These calculated values have been blurred a little, so none is exact

formula  symmetry  system  theory  remark  result
monoclinic HfO2  -  N atom occupying an O site  approximate HSE06  -  transition level for +4/+2 relative to the VBM 1.39 eV
Hf0.5Zr0.5O2 in hafnia's polar orthorhombic form, with Hf and Zr in alternate (001) planes  -  Y_Zr substitution beside W in place of one Hf atom  approximate HSE06  -  binding energy (positive if they attract) (W_Hf(+2) + Y_Zr(-1) → W_Hf–Y_Zr(+1)) 0.68 eV
orthorhombic Si2N2O  -  C at a N site  approximate HSE06  -  thermodynamic 0/-1 level above the valence band 2.73 eV
bulk 2H-MoS2  -  interstitial Ag in the +1 charge state  approximate HSE06  -  activation energy for migration (within the (0 0 1) plane) 0.72 eV
WC-type TaN  -  W substituting Ta and migrating via a Ta vacancy  approximate r2SCAN  -  migration energy (along [0 0 1]) 3.51 eV
alpha-quartz SiO2  -  B on Si's site next to F on O's site  approximate HSE06  B_Si–F_O(-2) has rearranged away from the named sites  binding energy (attraction positive) for B_Si(-1) + F_O(-1) → B_Si–F_O(-2) -0.92 eV
rutile SnO2  -  Al on Sn's site next to Al on Sn's site  approximate HSE06  -  binding energy (positive if they attract) (Al_Sn(-1) + Al_Sn(-1) → Al_Sn–Al_Sn(-2)) -0.27 eV
bixbyite Y2O3  -  single Ge atom replacing Y and N occupying one O site on neighbouring sites  approximate HSE06  -  energy gain upon Ge_Y(+1) + N_O(+3) → Ge_Y–N_O(+4) 1.31 eV
BN  P63/mmc  interstitial Hf diffusion, hexagonal, charge +2, unpaired electrons: 2  approximate HSE06  -  migration barrier (within the (0 0 1) plane) 1.29 eV
Al2O3  C2/m  interstitial Cu diffusion, θ-phase, charge +1  approximate HSE06  -  rate-limiting migration barrier (along [0 1 0]) 0.28 eV
β-Si3N4  P63/m  nearest-neighbour configuration of P occupying one Si site and interstitial O  approximate HSE06  the host may rearrange around P_Si–O_i(-3)  energy of the -1/-3 transition above the valence band top 4.85 eV
GaN  P63mc  Al_Ga with a neighbouring V_Ga with charge -3, wurtzite  approximate r2SCAN  -  long-range migration barrier (within the (0 0 1) plane) 2.29 eV
zinc-blende ZnTe  -  one Cl atom in place of a host Te atom with a vacant Zn site as its nearest neighbour  approximate HSE06  -  binding energy of the pair in charge state 0 0.82 eV
monoclinic Ga2O3  -  carbon on the oxygen site paired with carbon on the oxygen site  approximate HSE06  C_O–C_O(+4) may not be converged; the host may rearrange around C_O–C_O(+4)  ε(+4/+2) − E_V 1.83 eV
hafnon, HfSiO4  -  Y_Hf substitutional defect immediately neighbouring substitutional Al on the Si site  approximate HSE06  the host may rearrange around Al_Si–Y_Hf(+1)  transition level below conduction band (+1/-1) 6.99 eV
zinc-blende GaAs  F-43m  complex of As at a Ga site and Si at a Ga site  approximate HSE06  -  transition level for +2/+1 relative to the VBM 0.38 eV
zinc-blende GaP  -  diffusing Be interstitials, q = +2  approximate HSE06  -  hopping barrier for long-range diffusion (in all three dimensions) 1.13 eV
diamond cubic Si  -  single Te atom replacing Si directly beside the C interstitial  approximate HSE06  -  fixed-charge binding energy (q = +2) 0.81 eV
4H-SiC  -  complex of Ti at a Si site and interstitial O  approximate HSE06  -  binding energy (positive if they attract) (Ti_Si(0) + O_i(-2) → Ti_Si–O_i(-2)) 1.12 eV
monoclinic ZrO2  -  Y on the Zr site beside F in place of one O atom  approximate HSE06  -  energy lowering upon pairing, F_O(0) + Y_Zr(-1) → F_O–Y_Zr(-1) 0.25 eV
tetragonal SrTiO3  -  complex of the La_Sr substitutional defect and the Nb_Ti substitutional defect at nearest-neighbour separation  approximate HSE06  sensitive to the host's soft mode; the perfect host can distort, which the reference lacks  binding energy at E_F = the host's own trapped hole's level 0.06 eV
C  -  interstitial Ge, q = 0, diamond-cubic, unpaired electrons: 2  approximate r2SCAN  If the spin changes on the way, to 0 unpaired electrons, the barrier in r2SCAN could be as low as 7.22 eV, or lower if opposite spins part; If the spin changes on the way, to 0 unpaired electrons, the barrier in HSE06 could be as low as 7.20 eV, or lower if opposite spins part  kinetic barrier to long-range diffusion (in all three dimensions) 8.06 eV
cubic Sc2O3  Ia-3  Zr occupying one Sc site immediately neighbouring the O monovacancy  approximate HSE06  -  transition level above valence band (0/-1) 5.03 eV
Ag  -  B atom at an interstitial site, fcc  approximate r2SCAN  -  migration enthalpy (in all three dimensions) 1.52 eV
In0.5Ga0.5As, with In and Ga in alternate (001) planes (the real alloy is mostly random)  -  +1 state of interstitial H  approximate r2SCAN  -  migration barrier (along [0 1 0]) 0.72 eV
wurtzite AlN  -  complex of Hf substituting for Al and Hf substituting for Al  approximate HSE06  -  thermodynamic 0/-1 level above the valence band 5.41 eV
rutile GeO2  -  single Si atom replacing Ge directly beside As on the Ge sublattice  approximate HSE06  -  transition level above valence band (+1/-1) 3.52 eV
hexagonal La2O3  -  nearest-neighbor pair of a hydrogen interstitial and hafnium replacing a lanthanum atom  approximate HSE06  a level of Hf_La–H_i(-1) may be missing; a level of Hf_La–H_i(-2) may be missing  -1/-2 thermodynamic level (from VBM) 5.23 eV
TiO2  -  -4 state of Ge on the Ti site paired with a Ti vacancy, anatase  approximate r2SCAN  The r2SCAN search in 96 sites also met a path whose top is at only about 2.0 eV  energy barrier for diffusion (excluding formation) (within the (1 0 -1) plane) 2.34 eV